These calculated values have been blurred a little, so none is exact.

Approximate HSE06 predicts the metastable (0/-1) thermodynamic transition level below the conduction band edge for a vacancy of Al next to interstitial H in rhombohedral LaAlO3 (R-3c) (remark: the host may rearrange around v_Al–H_i(0)) to be about 3.65 eV.
Approximate HSE06 | a complex of a substitutional niobium impurity at the hafnium site and nitrogen in an interstitial position (Nb(Hf)–N(i)) in monoclinic HfO2 (P2_1/c, monoclinic) (remark: Nb_Hf–N_i can rearrange into a lower defect) | metastable (+2/+1) thermodynamic transition level below the conduction band edge | about 3.6 eV
Question: For a complex of a substitutional carbon impurity at the oxygen site and hydrogen in an interstitial position (C(O)–H(i)) in polar orthorhombic HfO2 (Pca2_1, orthorhombic), what is the metastable (0/-1) thermodynamic transition level below the conduction band edge in approximate HSE06? Answer: about 2.97 eV.
As for a complex of a substitutional calcium impurity at the yttrium site and a substitutional nitrogen impurity at the oxygen site (Ca(Y)–N(O)) in cubic Y2O3 (Ia-3, cubic), the metastable (+4/+3) thermodynamic transition level below the conduction band edge with approximate HSE06 comes out at about 5.37 eV.
Using approximate HSE06, we find that the metastable (+5/+4) thermodynamic transition level below the conduction band edge for a complex of a substitutional nitrogen impurity at the oxygen site and hydrogen in an interstitial position (N(O)–H(i)) in hafnon (HfSiO4) is 6.76 eV.
The approximate HSE06 data give the metastable (0/-1) thermodynamic transition level below the conduction band edge for a complex of a substitutional strontium impurity at the lanthanum site and a lanthanum vacancy (Sr(La)–V(La)) in A-La2O3 (remark: the host may rearrange around Sr_La–v_La(0)) as 4.61 eV.
